Surrogate-model predictions

rhombohedral TlSbTe<sub>2</sub> (0001)/cubic CuI (111)A; surrogate r2SCAN+rVV10; work of separation W<sub>sep</sub> 0.26 J/m^2
fluorite CaF<sub>2</sub> (111)/orthorhombic CsS (010); surrogate r2SCAN+rVV10; work of separation W<sub>sep</sub> 0.27 J/m^2
In(101) on Si-ended La2SiO5(010) (X1 oxyorthosilicate structure); surrogate r2SCAN+rVV10 (remark: this method failed a lab check: a work of adhesion's change between two substrates); work of separation W<sub>sep</sub> 0.48 J/m^2
cubic ZnSe (110)/perovskite NdScO<sub>3</sub> (001); surrogate r2SCAN+rVV10; work of separation W<sub>sep</sub> 1.23 J/m^2
W(110) on CaSnO3(001) (orthorhombic perovskite structure); surrogate r2SCAN+rVV10 (remark: this method failed a lab check: a work of adhesion's change between two substrates); work of separation W<sub>sep</sub> 3.23 J/m^2
Cu(001) on TiSi2(001) (C54 structure); surrogate r2SCAN+rVV10 (remark: this method has passed no lab check, and failed one on pairs that react); work of separation W<sub>sep</sub> 3.15 J/m^2
cubic Li<sub>3</sub>Sb (100)/orthorhombic CaSO<sub>4</sub> (010); surrogate r2SCAN+rVV10; work of separation W<sub>sep</sub> 0.61 J/m^2
L21 Co<sub>2</sub>FeAl (110)/orthorhombic Y<sub>3</sub>Ge<sub>4</sub> (001); surrogate r2SCAN+rVV10; work of separation W<sub>sep</sub> 2.68 J/m^2
hexagonal Na<sub>3</sub>As (0001)/hexagonal perovskite Ba<sub>5</sub>Nb<sub>4</sub>O<sub>15</sub> (0001); surrogate r2SCAN+rVV10; work of separation W<sub>sep</sub> 0.94 J/m^2
fcc Cu (110)/cubic GeTe (110); surrogate r2SCAN+rVV10 (remark: this method failed a lab check: work of separation); work of separation W<sub>sep</sub> 1.81 J/m^2
LaInO<sub>3</sub> (100) (orthorhombic perovskite structure) with a Ta (110) overlayer; surrogate r2SCAN+rVV10 (remark: this method failed a lab check: a work of adhesion's change between two substrates); work of separation W<sub>sep</sub> 3.19 J/m^2
orthorhombic SiS<sub>2</sub> (110)/tetragonal PrOCl (001); surrogate r2SCAN+rVV10; work of separation W<sub>sep</sub> 0.24 J/m^2